## HfSe3(001) covered by AuSn4(001)
ML-r2SCAN+rVV10 with HSE06 band edges results
remark: this method failed a lab check
electron barrier: 0.25 eV

## Rb2PtC2(11-20) covered by HfN(100), coincidence cell 2
ML-r2SCAN+rVV10 with HSE06 band edges results
remark: this method failed a lab check
electron barrier: 0.25 eV

## Fm-3m Co2FeAl(110) on F-43m InSb(110)
ML-r2SCAN+rVV10 with HSE06 band edges results
remark: this method failed a lab check
electron barrier: -0.39 eV

## Cu2CdGeSe4(103) covered by FeAl3Si2(001)
ML-r2SCAN+rVV10 with HSE06 band edges results
remark: this method failed a lab check
electron barrier: 0.09 eV

## P-3m1 Ni2In3(01-11) on R-3m NaYS2(10-14)
ML-r2SCAN+rVV10 with HSE06 band edges results
remark: this method failed a lab check
electron barrier: 0.87 eV

## Fm-3m Ir(110) on Pnma YGaO3(001)
ML-r2SCAN+rVV10 with HSE06 band edges results
remark: this method failed a lab check
electron barrier: 3.06 eV

## MgSiAs2(110) covered by In(001)
ML-r2SCAN+rVV10 with HSE06 band edges results
remark: this method failed a lab check
electron barrier: 0.80 eV

## LiTa3O8(010) covered by Pd(100)
ML-r2SCAN+rVV10 with HSE06 band edges results
remark: this method failed a lab check
electron barrier: 1.35 eV

## ZrCl2(0001) covered by SrTl(111)
ML-r2SCAN+rVV10 with HSE06 band edges results
remark: this method failed a lab check
electron barrier: 0.43 eV

## Fm-3m Au(111) on P4/nmm WO3(001)
ML-r2SCAN+rVV10 with HSE06 band edges results
remark: this method failed a lab check
electron barrier: -0.37 eV

## HfSe2(0001) covered by PdSi(101)
ML-r2SCAN+rVV10 with HSE06 band edges results
remark: this method failed a lab check
electron barrier: 0.20 eV

## I4/mcm W2B(001) on I41/amd BaCu2O2(001), fit 2
ML-r2SCAN+rVV10 with HSE06 band edges results
remark: this method failed a lab check
electron barrier: 0.68 eV